Machine-learning estimates, not calculations

## 4H-SiC in P63mc, complex of chlorine on the carbon site and a nitrogen interstitial
ML-predicted HSE06 results
remark: shallow levels aren't counted
location of ε(+1/0) above the valence band edge: 2.46 eV

## monoclinic HfO2 in P21/c, Mo-on-Hf substitution with As at a site normally held by O as its nearest neighbour
ML-HSE06 results
remark: shallow levels aren't counted
transition level above valence band (0/-1): 3.64 eV

## zinc blende gallium arsenide, complex of a Be-on-Ga substitution and vanadium at an interstitial site
ML-predicted HSE06 results
remark: shallow levels aren't counted
ε(+1/0) − Ev: 0.76 eV

## α-Al2O3, Ti on Al's site next to interstitial Fe
ML-HSE06 results
remark: shallow levels aren't counted
transition level for 0/-1 relative to the VBM: 6.18 eV

## w-AlN, Ba_Al substitution next to an Al atom at an interstitial site
ML-predicted HSE06 results
remark: shallow levels aren't counted
location of ε(+2/0) above the valence band edge: 4.4 eV

## cubic diamond (C), nearest-neighbor pair of interstitial Fe and a S_C substitution
surrogate HSE06 results
remark: shallow levels aren't counted
E(+3/+2) − E_VBM: 0.33 eV

## diamond cubic Si in Fd-3m, Se on Si's site next to interstitial vanadium (V, which isn't a vacancy)
ML-predicted hybrid DFT (HSE06) results
remark: shallow levels aren't counted
(+1/0) defect level above the top of the valence band: 0.97 eV

## β-Ga2O3, nearest-neighbor pair of a F interstitial and Se in place of one O atom
ML-HSE06 results
remark: shallow levels aren't counted
+1/-1 thermodynamic level (from VBM): 2.17 eV